Estimates, from a fitted model

ML-estimated volume per atom [Å³]:
Na1.9K0.1ZrSe3 24.4
Rb1.54Cu0.2Ti7.8O16 12.51
TlNaS2 (I-42d, #122) 25.6
H5C10SeN4F3 11.65
AsMoOF9 14.95
C5Br5Te 24.0
GdCsTe2 39.6
LiHSe 17.91
ordered ErW1.5Mo0.5O6 12.26
K3GeSe3 31.2
Rb2Sn3HgS8 28.0
C7H9SCoN 10.49
Ni4Si4PbB2Na2O18 10.91
AgEr(MoO4)2 13.37
WKLa2O6 15.03
SiBRh5 12.56
RuLa3S7 (Cmcm, #63) 22.4
HgPb2S4 25.4
TmFe0.64Cr0.36O3 (Pnma, #62) 11.11
Ni15Yb2Si9 12.34
ErCuC 15.20
Eu4C2Cl4F5 (P-421c, #114) 18.48
CoLaAs2HSrO9 12.79
SnS0.13Se0.87 26.4